Surrogate-model predictions

Formula  Space group  System  Functional  Remark  Result
zinc-blende InP  F-43m  Ba on In's site next to a vacancy of In  ML-HSE06  shallow levels aren't counted  energy of the +1/0 transition above the valence band top 0.34 eV
α-Al2O3  -  Zn on Al's site next to interstitial Cr  estimated HSE06  -  binding energy with pair and constituents neutral 5.13 eV
zinc-blende GaAs  -  first-neighbour pair formed by interstitial F and the N_i defect  estimated HSE06  shallow levels aren't counted  (0/-1) level measured from the valence band maximum 0.88 eV
wurtzite ZnO  -  Sn on Zn's site next to interstitial Li  estimated HSE06  -  pair binding energy for a Fermi level at mid-gap -0.95 eV
4H-SiC  -  F_C substitution paired with Sr substituting for Si  ML-HSE06  -  binding energy at E_F = the valence band's top 2.13 eV
HfZrO4  Pc  Sc_Zr-Cu_i complex, an ordered alloy  estimated HSE06  -  binding energy with pair and constituents neutral 4.67 eV
Si2N2O  Cmc21  P in interstitial configuration carrying total charge +3, orthorhombic  estimated HSE06  -  hopping barrier for long-range diffusion 1.4 eV
wurtzite GaN  -  Zr atom at an interstitial site with charge +3  ML-predicted r2SCAN  -  migration barrier 1.71 eV